ML-r2SCAN+D3 predicts that amorphous silicon-selenium (22 at.% Si and 78 at.% Se) (remark: a learned potential made the glass) has an estimated gap without tail states of 2.00 eV.

ML-HSE06 gives a-Si$_{23.7}$Sr$_{14.5}$O$_{61.8}$ (remark: a learned potential made the glass) an estimated gap with tail states of 5.38 eV.

ML-HSE06 predicts that amorphous germanium-silicon-selenium (13 at.% Ge, 29 at.% Si and 58 at.% Se) (remark: a learned potential made the glass) has an estimated gap without tail states of 2.51 eV.

ML-r2SCAN gives a-Si$_{20.8}$Sr$_{10.8}$Y$_{6.9}$O$_{58.3}$N$_{3.1}$ (remark: a learned potential made the glass) an estimated gap with tail states of 4.02 eV.

ML-r2SCAN gives a-Si$_{18.8}$Ti$_{9.9}$La$_{3.8}$Al$_{1.7}$O$_{65.8}$ (remark: a learned potential made the glass) an estimated gap with tail states of 3.27 eV.

ML-HSE06 predicts that a-Ti$_{16.9}$Si$_{14.5}$Ta$_{1.7}$O$_{66.9}$ (remark: a learned potential made the glass) has an estimated gap with tail states of 4.36 eV.

ML-r2SCAN gives a-Ta$_{14.4}$Si$_{14.4}$Y$_{3.9}$O$_{60.6}$N$_{6.7}$ (remark: a learned potential made the glass) an estimated gap with tail states of 3.24 eV.

ML-HSE06 gives amorphous silicon-selenium (24 at.% Si and 76 at.% Se) (remark: a learned potential made the glass) an estimated gap without tail states of 2.71 eV.

ML-HSE06 gives amorphous Ge27Si26Ga4Se43 (remark: a learned potential made the glass) an estimated gap without tail states of 1.92 eV.

ML-HSE06 predicts that amorphous gallium-germanium-tellurium (17 at.% Ga, 21 at.% Ge and 62 at.% Te) (remark: a learned potential made the glass) has an estimated gap without tail states of 1.36 eV.

ML-HSE06 gives a-Si$_{26.3}$Al$_{4.7}$Ta$_{2.7}$O$_{66.3}$ (remark: a learned potential made the glass) an estimated gap with tail states of 5.37 eV.

ML-HSE06 gives amorphous Ge14Sb20As7Se32Te27 (remark: a learned potential made the glass) an estimated gap without tail states of 1.65 eV.

ML-r2SCAN gives amorphous Si53Al29Mg18 oxide (remark: a learned potential made the glass) an estimated gap with tail states of 4.42 eV.

ML-r2SCAN gives amorphous Se92Sr8 oxide (remark: a learned potential made the glass) an estimated gap with tail states of 2.97 eV.

ML-r2SCAN gives a-Si$_{18.9}$Sr$_{13.9}$Al$_{3.5}$Ti$_{2.3}$O$_{61.5}$ (remark: a learned potential made the glass) an estimated gap with tail states of 3.60 eV.

ML-r2SCAN+D3 predicts that amorphous germanium-tellurium-sulfur (26 at.% Ge, 13 at.% Te and 61 at.% S) (remark: a learned potential made the glass) has an estimated gap without tail states of 1.94 eV.